formula  space group  method  remark  result
SrZnSiS₄  P3₁  ML-HSE06  -  predicted band gap 4.1 eV
ReB2 on Ge(111)  -  ML-r2SCAN with HSE06 band edges  this method failed a lab check  electron barrier 0.6 eV